Estimates for ideal, clean interfaces

orthorhombic Pd2B(010)/β-TeO3(10-11) by estimated r2SCAN+rVV10 (remark: this method failed a lab check: work of separation) -> work of separation per unit area 3.78 J/m^2
rhombohedral Y2C(10-14)/C40 TaGe2(10-11) by estimated r2SCAN+rVV10 -> work of separation per unit area 2.84 J/m^2
tetragonal PdHg(101)/tetragonal KAlF4(001) by estimated r2SCAN+rVV10 (remark: this method failed a lab check: work of separation) -> work of separation per unit area 0.23 J/m^2
cubic ScPt3(100)/rock-salt NdTe(100) by estimated r2SCAN+rVV10 -> work of separation per unit area 2.6 J/m^2
tetragonal Sr4As2O(001)/rhombohedral RhF3(10-14) by estimated r2SCAN+rVV10 -> work of separation per unit area 3.12 J/m^2
hexagonal CaAgAs(10-10)/tetragonal BaS3(100) by estimated r2SCAN+rVV10 -> work of separation per unit area 1.49 J/m^2
hexagonal Re(0001)/cubic Nb3Al2C(100) by estimated r2SCAN+rVV10 -> work of separation per unit area 4.63 J/m^2
hexagonal CdSe(11-20)/pyrochlore Gd2Ti2O7(100) by estimated r2SCAN+rVV10 -> work of separation per unit area 0.64 J/m^2
Imma BaAg2(112) on Fm-3m ZrO2(111) by estimated r2SCAN+rVV10 (remark: this method failed a lab check: work of separation) -> work of separation per unit area 1 J/m^2
TiSi2(010) (Cmcm)/orthorhombic Mo2C(111) by estimated r2SCAN+rVV10 -> work of separation per unit area 4.32 J/m^2
hexagonal Dy(10-10)/tetragonal Ba2HfS4(001) by estimated r2SCAN+rVV10 (remark: this method failed a lab check: work of separation) -> work of separation per unit area 1.15 J/m^2
trigonal MgAl2C2(0001)/tetragonal Cu2CdGeSe4(001) by estimated r2SCAN+rVV10 -> work of separation per unit area 0.92 J/m^2
cubic Fe3O4(100)/rhombohedral Ni3Se2(10-11) by estimated r2SCAN+rVV10 -> work of separation per unit area 1.27 J/m^2
CuZn(110)–TiB(210) interface by estimated r2SCAN+rVV10 (remark: this method has passed no lab check, and failed one on pairs that react) -> interface separation energy 3.37 J/m^2
orthorhombic Ru5Si3(010)/TiSi2(021) (Cmcm) by estimated r2SCAN+rVV10 -> work of separation per unit area 4.4 J/m^2
tetragonal Hf2Si(211)/orthorhombic CrB(010) by estimated r2SCAN+rVV10 -> work of separation per unit area 4.81 J/m^2
cubic HfW2(110)/skutterudite IrSb3(110) by estimated r2SCAN+rVV10 (remark: this method failed a lab check: work of separation) -> work of separation per unit area 3.67 J/m^2
P21/c MoO2(100) on P-421c Pd4S(110) by estimated r2SCAN+rVV10 -> work of separation per unit area 1.75 J/m^2
Fm-3m Pt(100) on P4/nmm SrTiN2(001) by estimated r2SCAN+rVV10 (remark: this method failed a lab check: work of separation) -> work of separation per unit area 2.16 J/m^2
orthorhombic Cr3C2(100)/orthorhombic Sc2Te3(001) by estimated r2SCAN+rVV10 (remark: this method failed a lab check: work of separation) -> work of separation per unit area 1.72 J/m^2
trigonal TiTe2(0001)/cubic Cs2TeCl6(111) by estimated r2SCAN+rVV10 (remark: this method failed a lab check: work of separation) -> work of separation per unit area 0.22 J/m^2
Fm-3m Co(111) on Fm-3m VH2(110) by estimated r2SCAN+rVV10 -> work of separation per unit area 3.63 J/m^2
zinc-blende BeTe(110)/perovskite LaRhO3(100) by estimated r2SCAN+rVV10 -> work of separation per unit area 2.16 J/m^2
tetragonal CuAl2(110)/rhombohedral TlBiS2(0001) by estimated r2SCAN+rVV10 (remark: this method failed a lab check: work of separation) -> work of separation per unit area 0.5 J/m^2
413 MAX phase AlTi4N3(0001)/cubic LaZn(110) by estimated r2SCAN+rVV10 -> work of separation per unit area 2.86 J/m^2
Pt(001)–RhSi(110) interface by estimated r2SCAN+rVV10 (remark: this method has passed no lab check, and failed one on pairs that react) -> interface separation energy 4.09 J/m^2
cubic MgPd(100)/cubic Ir(100) by estimated r2SCAN+rVV10 -> work of separation per unit area 4.21 J/m^2
P21/m HfS3(001) on Fddd Sc2S3(001) by estimated r2SCAN+rVV10 -> work of separation per unit area 0.45 J/m^2
cubic AuZn(110)/orthorhombic Ru4Si3(001) by estimated r2SCAN+rVV10 -> work of separation per unit area 2.87 J/m^2
cubic SrPd2(111)/PbFCl-type LaSF(001) by estimated r2SCAN+rVV10 (remark: this method failed a lab check: work of separation) -> work of separation per unit area 1.26 J/m^2
tetragonal Sn(100)/rhombohedral SrCN2(01-12) by estimated r2SCAN+rVV10 (remark: this method failed a lab check: work of separation) -> work of separation per unit area 0.4 J/m^2
hexagonal V2AlC(0001)/trigonal MgBe2N2(0001) by estimated r2SCAN+rVV10 (remark: this method failed a lab check: work of separation) -> work of separation per unit area 3.92 J/m^2